{"compound": "BiCs3S4", "space_group": "Pnma", "method": "ML-r2SCAN+rVV10", "average electron effective mass [mₑ]": 0.93}
{"compound": "NbVAsW3", "space_group": "Cmmm", "method": "ML-r2SCAN", "shear modulus [GPa]": 108}